Calculated results with some random noise added

According to approximate HSE06, As on the C sublattice and the Al-on-C substitution on neighbouring sites in diamond has a complex binding energy, Al_C(0) + As_C(+1) → Al_C–As_C(+1) of -0.43 eV. According to approximate HSE06, N on the O sublattice immediately neighbouring Y at a site normally held by Zr in ZrSiO4 [I41/amd] (remark: N_O–Y_Zr(+4) may not be converged; the host may rearrange around N_O–Y_Zr(+4); N_O(+5) can rearrange into a lower defect; N_O(+5) may not be converged; the host may rearrange around N_O(+5)) has a defect-pair binding energy for N_O(+5) + Y_Zr(-1) → N_O–Y_Zr(+4) of 1.57 eV. According to approximate HSE06, a single Pt atom replacing Si and substitutional Sn on the Si site on neighbouring sites in diamond cubic Si [Fd-3m] has a complex binding energy with E_F at the valence band's top of 0.82 eV. At the approximate HSE06 level, a Cl atom occupying a S site paired with a P_S substitution in 2H-MoS2 [P63/mmc] shows a binding energy, neutral complex from neutral partners of 1.22 eV. At the approximate HSE06 level, Nb on Hf's site next to Si on Hf's site in monoclinic HfO2 shows a binding energy with pair and constituents neutral of -0.17 eV. According to approximate HSE06, aluminum in place of one gallium atom paired with carbon on the gallium site in wurtzite GaN has a binding energy in the neutral charge state of -0.04 eV. At the approximate HSE06 level, substitutional W on the Hf site and one La atom in place of a host Hf atom on neighbouring sites in Hf0.5Zr0.5O2 in hafnia's polar orthorhombic form, with Hf and Zr in alternate (001) planes shows a fixed-charge binding energy (q = -1) of -0.12 eV. According to approximate HSE06, the F_C-Mg_Si complex in 4H-SiC has a binding energy at E_F = the conduction band's bottom of 2.14 eV. At the approximate HSE06 level, a nearest-neighbor pair of a H atom at an interstitial site and substitutional Ga on the Mg sublattice in rock-salt MgO shows a binding energy (positive if they attract) (Ga_Mg(-1) + H_i(-1) → Ga_Mg–H_i(-2)) of 0.3 eV. At the approximate HSE06 level, the 1NN complex of Sn on the Ge sublattice with the V_Ge defect in germanium shows a binding energy for all-neutral constituents of 1.09 eV. According to approximate HSE06, Ga on Si's site next to interstitial H in α-quartz SiO2 has a fixed-charge binding energy for Ga_Si(0) + H_i(+1) → Ga_Si–H_i(+1) of 0.92 eV. According to approximate HSE06, oxygen at a nitrogen site beside carbon in place of one boron atom in c-BN (remark: C_B–O_N(-3) has rearranged away from the named sites; some electrons of C_B–O_N(-3) may be the host's own) has a binding energy (attraction positive) for C_B(-1) + O_N(-1) + e⁻ → C_B–O_N(-3) of 2.28 eV.